Machine-learning estimates:

When Al4AsBi3 (P-43m, cubic) is calculated with ML-HSEsol (remark: without LO-TO splitting), the highest-frequency Γ mode without LO–TO splitting is 344 cm^-1.

When InGaP2 (110) contacted by ZrGa2 is calculated with ML-r2SCAN with HSE06 band edges (remark: this method failed a lab check), the n-type barrier height is 0.71 eV.

When a (010)-oriented surface of Au4BiInMgZr (Cmm2, orthorhombic) is calculated with an ML model of the study of adsorption in HSE06+D4 (starting from r2SCAN's structures), the adsorption energy E_ads of NH3 calculated using HSE06 with the D4 dispersion correction is -0.88 eV.

We ran ML-r²SCAN on H6Hf6Li9O12PaPu2 (Fdd2, orthorhombic) and found that its estimated energy gap is 0.00 eV.

We ran ML-HSE06, on the structure from r2SCAN+U+rVV10 on FeO2 (I-42d, tetragonal) and found that its high-frequency dielectric constant is 5.20.

When Ba2S2Se2Sn (P2_1/m, monoclinic) is calculated with ML-r2SCAN and r2SCAN+rVV10, the low-frequency dielectric constant is 13.2.

We ran ML-r2SCAN+rVV10 with HSE06 band edges on Ag(111) on YOF(0001) (rhombohedral oxyfluoride structure) and found that its n-type barrier height is 3.15 eV.

We ran ML-r2SCAN with HSE06's shift on a-B0.83Si0.17O0.634N0.634 (remark: a learned potential made the glass; this method failed a lab check) and found that its estimated Tauc gap energy E_T is 4.94 eV.

When an isolated In impurity in Pt is calculated with ML-r²SCAN, the solution energy relative to the elemental solute is -1.69 eV.

When a (100)-oriented surface of O3PoSr (Pnma, orthorhombic) is calculated with ML-RPBE, the adsorption energy of atomic nitrogen at the GGA-RPBE level is 2.36 eV.

We ran ML-r²SCAN on Sc3TaCo4 (Pm-3m) and found that its resistivity ρ at 300 K is 12.6 μΩ·cm.

When ScSn12Y3 (P4/mmm, tetragonal) is calculated with ML-r²SCAN, the enthalpy of formation is -0.38 eV atom⁻¹.